Estimates for ideal, clean interfaces

ML-predicted r2SCAN+rVV10 gives Sr₃As₄(110) (Fdd2) grown on AgCu₂PS₄(010) (Pmn2₁) an ideal work of separation of 0.68 J m-2.
ML-predicted r2SCAN+rVV10 predicts that RhSi(100) (P2₁3) grown on Rb₂S₃(010) (Cmc2₁) (remark: this method failed a lab check: work of separation) has an ideal work of separation of 0.98 J m-2.
ML-predicted r2SCAN+rVV10 predicts that LaCuOS(001) (P4/nmm) grown on InGaP₂(112) (P4̄m2) [zincblende (110)] has an ideal work of separation of 1.12 J m-2.
ML-predicted r2SCAN+rVV10 gives P4132 Ta3Al2C(110) on P6/mmm NbAu2(10-10) an ideal work of separation of 4.73 J m-2.
ML-predicted r2SCAN+rVV10 gives Cu(100) (Fm3̄m) grown on WC(101̄1) (P6̄m2) an ideal work of separation of 3.51 J m-2.
ML-predicted r2SCAN+rVV10 predicts that the Ce(111)/Na₂O(110) interface (remark: this method failed a lab check: a work of adhesion's change between two substrates) has an ideal work of separation of 1.58 J m-2.
ML-predicted r2SCAN+rVV10 predicts that Ca₃BiN(110) (Pm3̄m) grown on Ca₃SnO(110) (Pm3̄m) has an ideal work of separation of 2.24 J m-2.
ML-predicted r2SCAN+rVV10 gives the Cu₃Au(111)/corundum-type In₂O₃(0001) interface (remark: this method failed a lab check: a work of adhesion's change between two substrates) an ideal work of separation of 2.22 J m-2.
ML-predicted r2SCAN+rVV10 gives Co(101̄0) (P6₃/mmc) grown on Ru₄Si₃(001) (Pnma) an ideal work of separation of 4.83 J m-2.
ML-predicted r2SCAN+rVV10 predicts that Co(0001) on TaC(001) (rock salt structure) (remark: this method has passed no lab check, and failed one on pairs that react) has an ideal work of separation of 3.17 J m-2.
ML-predicted r2SCAN+rVV10 predicts that MnBi(101̄0) (P6₃/mmc) grown on NbC(100) (Fm3̄m) has an ideal work of separation of 1 J m-2.
ML-predicted r2SCAN+rVV10 gives HfN(100) (Fm3̄m) grown on ZrC(100) (Fm3̄m) an ideal work of separation of 4.55 J m-2.
ML-predicted r2SCAN+rVV10 predicts that Pb(111) on Ti-ended TiB2(0001) (aluminium diboride structure) (remark: this method has passed no lab check, and failed one on pairs that react) has an ideal work of separation of 2.92 J m-2.
ML-predicted r2SCAN+rVV10 gives Ti₅Al₂C₃(0001) (R3̄m) grown on YB₁₂(110) (Fm3̄m) an ideal work of separation of 5.53 J m-2.
ML-predicted r2SCAN+rVV10 gives Au(110) (Fm3̄m) grown on Y₂BiO₂(101) (I4/mmm) an ideal work of separation of 1.42 J m-2.
ML-predicted r2SCAN+rVV10 gives Cmcm Ta3N5(110) on P63mc GaN(11-20) an ideal work of separation of 1.68 J m-2.
ML-predicted r2SCAN+rVV10 gives Pm-3m NbRh3(111) on P63/mcm Nb5N6(0001) an ideal work of separation of 2.95 J m-2.
ML-predicted r2SCAN+rVV10 gives the Rh(111)/B-terminated VB₂(0001) interface (remark: this method has passed no lab check, and failed one on pairs that react) an ideal work of separation of 4.99 J m-2.
ML-predicted r2SCAN+rVV10 predicts that the Ir(111)/NaCl(110) interface (remark: this method failed a lab check: a work of adhesion's change between two substrates) has an ideal work of separation of 0.61 J m-2.
ML-predicted r2SCAN+rVV10 predicts that ZrSi₂(021) (Cmcm) grown on Ru(101̄0) (P6₃/mmc) has an ideal work of separation of 4.6 J m-2.
ML-predicted r2SCAN+rVV10 gives Ca(111) on MgO(110) (rock salt structure) (remark: this method failed a lab check: a work of adhesion's change between two substrates) an ideal work of separation of 1.75 J m-2.
ML-predicted r2SCAN+rVV10 gives CaSnO₃(001) (Pnma) grown on La₃TaO₇(001) (Cmcm) an ideal work of separation of 1.51 J m-2.
ML-predicted r2SCAN+rVV10 predicts that Rh(111) on NbSi2(0001) (C40 structure) (remark: this method has passed no lab check, and failed one on pairs that react) has an ideal work of separation of 5.01 J m-2.
ML-predicted r2SCAN+rVV10 predicts that V₃Ge(100) (Pm3̄n) grown on SiC₂N₄(100) (Pn3̄m) (remark: this method failed a lab check: work of separation) has an ideal work of separation of 2.39 J m-2.
ML-predicted r2SCAN+rVV10 gives FeAl₃Si₂(100) (Pbcn) grown on Ba₂PdF₆(100) (Cmce) (remark: this method failed a lab check: work of separation) an ideal work of separation of 1.42 J m-2.
ML-predicted r2SCAN+rVV10 gives IrO₂(100) (P4₂/mnm) grown on KCl(100) (Fm3̄m) (remark: this method failed a lab check: work of separation) an ideal work of separation of 0.54 J m-2.
ML-predicted r2SCAN+rVV10 predicts that the Ag(111)/ReO₃(110) interface (remark: this method has passed no lab check, and failed one on pairs that react) has an ideal work of separation of 0.67 J m-2.
ML-predicted r2SCAN+rVV10 gives Rh(111) (Fm3̄m) grown on NdOCl(001) (P4/nmm) (remark: this method failed a lab check: work of separation) an ideal work of separation of 0.63 J m-2.
ML-predicted r2SCAN+rVV10 gives the Re(0001)/Ta₂B(101) interface (remark: this method has passed no lab check, and failed one on pairs that react) an ideal work of separation of 5.08 J m-2.
ML-predicted r2SCAN+rVV10 predicts that HfSi₂(010) (Cmcm) grown on Hf₅Ge₃(101̄0) (P6₃/mcm) has an ideal work of separation of 4.26 J m-2.
ML-predicted r2SCAN+rVV10 gives Ni(001) on LaInO3(010) (orthorhombic perovskite structure) (remark: this method failed a lab check: a work of adhesion's change between two substrates) an ideal work of separation of 2.49 J m-2.
ML-predicted r2SCAN+rVV10 gives Ni₂Si(001) (Pnma) grown on Ge₂As₂Te₅(0001) (P3̄m1) (remark: this method failed a lab check: work of separation) an ideal work of separation of 1.3 J m-2.